Surrogate-model predictions

Task: estimate the estimated HSE06 result for Hf on B's site next to In on B's site in h-BN (P63/mmc) (remark: shallow levels aren't counted).
Answer: transition level below conduction band (-1/-2) 0.06 eV

Q: What does surrogate HSE06 give for the (Li(Be) + C(O)) complex in wurtzite beryllia (P6_3mc, No. 186) (remark: shallow levels aren't counted)?
A: The transition level below conduction band (+3/+2) is 7.9 eV.